These notes report only estimates from a machine-learned model of what the named methods would give, not calculations or measurements. Some random noise has been added.

The binding energy (positive if they attract) (between neutral defects) obtained with surrogate HSE06 for the tantalum–boron complex (Ta_Si–B_Hf) in zircon-type hafnium silicate is 5.8 eV.
For the pair binding strength (energy by which the neutral pair lies below its separate neutral constituents) of an adsorbed platinum atom with an adsorbed copper atom as its nearest neighbour in monolayer WSe2, surrogate HSE06 yields 1.3 eV.
Surrogate HSE06 complex binding energy (neutral pair from neutral constituents, energy cost of separating the pair) for the (C_O + Si_Hf) complex in monoclinic HfO2 (No. 14): about 1.66 eV.
In the surrogate HSE06 description of the Sc-As pair (Sc_Al–As_O) in θ-Al2O3, the binding energy (positive if they attract) (between neutral defects) is about -0.2 eV.
If surrogate HSE06 is used for a complex of an O self-interstitial and a Zn interstitial defect in bixbyite In2O3, the resulting binding energy (positive if they attract) (between neutral defects) is 2.16 eV.
For a system consisting of a defect pair of a S interstitial defect and a Pt-on-Zn substitution (S$_{i}$–Pt$_{Zn}$) in B4 zinc monoxide, the surrogate HSE06 binding energy for neutral pair from neutral constituents (positive = bound) is about 3.5 eV.
Within the surrogate HSE06 approximation, the E_bind (energy released on pairing) for neutral pair from neutral constituents for a complex of bromine on the arsenic site and germanium on the gallium site in CuAu-I ordered In0.5Ga0.5As (alloy in an ordered configuration) takes the value 0.5 eV.
Density functional theory with surrogate HSE06 puts the binding energy of the complex (neutral pair from neutral constituents, > 0 is attractive) for Ni on N's site next to interstitial S in Si2N2O (Cmc21) at 2.0 eV.
Within the surrogate HSE06 approximation, the binding energy for neutral pair from neutral constituents (energy cost of separating the pair) for rhenium at the molybdenum position complexed with a copper interstitial in 2H-MoS<sub>2</sub> (P6<sub>3</sub>/mmc, #194) takes the value 0.8 eV.
Based on surrogate HSE06, the E_bind (> 0 is attractive) for neutral pair from neutral constituents for a vacancy of O next to interstitial Ti in tetragonal SrTiO3 (I4/mcm) is estimated at about 1.0 eV.
The surrogate HSE06 functional places the binding energy (positive if they attract) (between neutral defects) for the complex formed by a S interstitial and the La vacancy (S_i–V_La) in A-lanthanum sesquioxide at 3.0 eV.
Q: What is the surrogate HSE06 binding energy (positive if they attract) (between neutral defects) for interstitial chlorine neighboring a sulfur-site vacancy in 2H-molybdenum disulphide (P63/mmc)? A: 4.8 eV.
In the surrogate HSE06 description of interstitial F next to interstitial Zr in HfO2 (Pca21), the binding energy (positive if they attract) (between neutral defects) is 5.1 eV.
This section concerns the product of an adsorbed gold atom falling into the Mo vacancy in monolayer MoSe2 (remark: all defects neutral), whose pairwise binding energy in surrogate HSE06 is 3.03 eV.
